A machine-learned model estimated all of the following values to approximate the stated functional; they are not calculations or measurements. Some random noise has been added.

Q: What is the surrogate r2SCAN solute segregation energy (energy with the dopant at its preferred interface site less that with it in the semiconductor) for one W atom in an interstitial position at the interface of Ge(001) with an overlayer of Er3Si5 (remark: an idealized interface)? A: -2.8 eV.
For one N atom in place of a host Si atom at the interface between HfRu and Si(001) (remark: an idealized interface), surrogate r2SCAN gives the interfacial segregation energy (energy at the preferred interface site, taking the semiconductor interior as zero) as -2.3 eV.
[surrogate r2SCAN] The best-site segregation energy (interface minus semiconductor interior) for one C atom in place of a host Si atom located at the Si(110)/Ca5Ge3 (relaxed from COD 1525750) boundary (remark: an idealized interface) is about -0.6 eV.
The entry for the defect in Si (Fd-3m) made by adding interstitial Cl to a dopant-vacancy complex of composition Sb3V records the surrogate HSE06 incremental binding energy (separate cluster and interstitial minus the combined complex, all neutral) as 2.3 eV.
The surrogate HSE06 data give the neutral complex binding energy for La substituting for Ge with interstitial Pt as its nearest neighbour in SiGe, ordered as zinc blende (the real alloy is random) as 2.5 eV.
Based on surrogate HSE06, the neutral-pair binding energy for one Cl atom in an interstitial position next to N at an interstitial site in θ-Al2O3 is estimated at 2.0 eV.
The pair binding strength (energy by which the neutral pair lies below its separate neutral constituents) for the nearest-neighbour pair of an interstitial Cl atom and an interstitial Pt atom in rutile GeO2, according to surrogate HSE06, is 2.83 eV.
The surrogate HSE06 functional places the neutral-state binding energy for P on the Ge sublattice immediately neighbouring substitutional Co on the Si site in SiGe, ordered as zinc blende (the real alloy is random) at 1.6 eV.
The surrogate r2SCAN number for the best-site segregation energy of PtGe2 (CaCl2 type) on Si(001) with the Au_i defect at the interface (remark: an idealized interface) is -2.2 eV.
The surrogate HSE06 prediction for the binding energy (neutral pair relative to its separate neutral parts, positive if bound) of the 1NN complex of the Ti-on-Ge substitution with one Au atom in an interstitial position in GeO2 (P42/mnm) is 0.81 eV.
Within the surrogate r2SCAN+rVV10 approximation, the work of separation after relaxation for NbSi2(11-21) (C40 structure) covered first with 5.2 atoms/nm² of H and then with Au(111) (remark: this method has passed no lab check, and failed one on pairs that react) takes the value 2.0 J/m2.
The predicted relaxed work of separation (cost per unit area of detaching the film, with the impurity on the more favourable face) for Rh(001) on tetragonal zirconia-type HfO2(001) with Mg at 7.9 atoms per nm² between them (remark: this method failed a lab check: a work of adhesion's change between two substrates), using surrogate r2SCAN+rVV10, is 1.8 J/m².
